Rough figures, taken from calculations and perturbed at random

{"formula": "α-quartz SiO2", "sg": "P3221", "case": "C on O's site next to C on O's site", "xc": "approximate HSE06", "remark": "C_O–C_O(-2) has rearranged away from the named sites", "binding energy of the complex for C_O (q = -1) + C_O (q = -1) -> (C_O–C_O) (q = -2) (positive means attraction) [eV]": 1.78}
{"formula": "tetragonal SrTiO₃", "case": "hydrogen interstitial neighboring niobium substituting for titanium", "xc": "approximate HSE06", "remark": "sensitive to the host's soft mode; the perfect host can distort, which the reference lacks", "binding energy of the complex for Fermi energy at mid-gap (positive means attraction) [eV]": -0.69}
{"formula": "hexagonal La2O3", "sg": "P-3m1", "case": "F on O's site next to Y on La's site", "xc": "approximate HSE06", "remark": "a level of F_O(0) may be missing", "binding energy of the complex for neutral pair from neutral constituents (positive means attraction) [eV]": -0.2}
{"formula": "GaN", "case": "magnesium substituting for gallium neighboring calcium substituting for gallium", "xc": "approximate HSE06", "remark": "the host may rearrange around Ca_Ga–Mg_Ga(+1)", "(1+/0) CTL above the VBM [eV]": 0.02}
{"formula": "monoclinic HfO₂", "case": "lanthanum substituting for hafnium neighboring aluminum substituting for hafnium", "xc": "approximate HSE06", "remark": "the host may rearrange around Al_Hf–La_Hf(+1); a lower state of Al_Hf–La_Hf(+1) may be missing; the host may rearrange around Al_Hf(+1)", "binding energy of the complex for Al_Hf (q = +1) + La_Hf (q = 0) -> (Al_Hf–La_Hf) (q = +1) (positive means attraction) [eV]": 1.79}
{"formula": "Al₂O₃", "sg": "C2/m, no. 12", "case": "Cᵢ migration, θ-phase, 2- charge state", "xc": "approximate r²SCAN", "migration barrier along [0 1 0] [eV]": 1.71}
{"formula": "β-Si3N4", "sg": "P63/m", "case": "B on Si's site next to C on N's site", "xc": "approximate HSE06", "(0/1-) CTL above the VBM [eV]": 1.95}
{"formula": "In₂O₃", "sg": "Ia3̄, no. 206", "case": "Coᵢ migration, bixbyite, 3+ charge state", "xc": "approximate r²SCAN", "remark": "At the highest saddle the closed shell isn't the lowest electronic state; If the spin changes on the way, to 2 unpaired electrons, the barrier in r2SCAN in the smaller cell could be as low as 1.27 eV; If the spin changes on the way, to 4 unpaired electrons, the barrier in r2SCAN could be as low as 1.04 eV; If the spin changes on the way, to 4 unpaired electrons, the barrier in HSE06 could be as low as 0.83 eV", "three-dimensional migration energy [eV]": 1.95}
{"formula": "4H-SiC", "sg": "P6₃mc, no. 186", "case": "silicon vacancy neighboring gallium substituting for silicon", "xc": "approximate HSE06", "remark": "Ga_Si–v_Si(0) can rearrange into a lower defect; Ga_Si–v_Si can rearrange into a lower defect; v_Si can rearrange into a lower defect", "binding energy of the complex for neutral pair from neutral constituents (positive means attraction) [eV]": 0.74}
{"formula": "InGaZnO₄", "sg": "P2/m, no. 10", "case": "tin substituting for indium neighboring hafnium substituting for indium, ordered alloy", "xc": "approximate HSE06", "binding energy of the complex for neutral pair from neutral constituents (positive means attraction) [eV]": -0.79}
{"formula": "diamond cubic Si", "sg": "Fd-3m", "case": "Au on Si's site next to interstitial F", "xc": "approximate HSE06", "(1+/0) CTL above the VBM [eV]": 0.43}
{"formula": "rutile GeO2", "sg": "P42/mnm", "case": "Al on Ge's site next to Al on Ge's site", "xc": "approximate HSE06", "(1-/2-) CTL above the VBM [eV]": 0.83}
{"formula": "GaAs", "case": "Mnᵢ migration, 2+ charge state, unpaired electrons: 5", "xc": "approximate r²SCAN", "three-dimensional migration energy [eV]": 0.46}
{"formula": "monoclinic Ga₂O₃", "case": "beryllium substituting for gallium neighboring beryllium substituting for gallium", "xc": "approximate HSE06", "(1-/2-) CTL below the CBM [eV]": 2.13}
{"formula": "ordered Hf₀.₅Zr₀.₅O₂", "sg": "Pc, no. 7", "case": "oxygen interstitial neighboring fluorine substituting for oxygen, ordered alloy", "xc": "approximate HSE06", "remark": "the host may rearrange around F_O–O_i(+2)", "binding energy of the complex for F_O (q = +1) + Oᵢ (q = +1) -> (F_O–Oᵢ) (q = +2) (positive means attraction) [eV]": -0.48}
{"formula": "CuAu-I ordered In₀.₅Ga₀.₅As", "case": "indium vacancy neighboring beryllium substituting for gallium, ordered alloy", "xc": "approximate HSE06", "remark": "Be_Ga–v_In(0) can rearrange into a lower defect; the host may rearrange around Be_Ga–v_In(0); Be_Ga–v_In can rearrange into a lower defect; v_In can rearrange into a lower defect", "binding energy of the complex for Fermi energy at mid-gap (positive means attraction) [eV]": 0.24}